formula	space group	system	theory	result
LiCu2TaTe4(112)	P-42m, No. 111	from the bulk band edges	ML-DFT-HSE06	ionisation energy 5.14 eV
LiSr2IrO6	P1, No. 1	-	ML-DFT-HSE06	estimated energy gap 1.03 eV
Ag2ZnGeTeSe3	P1, No. 1	-	ML-r²SCANh	low-frequency dielectric constant 10.9
Rb2NaLuCl6	Fm-3m, No. 225	-	ML-r²SCAN+rVV10	effective mass of holes 2.14 m_0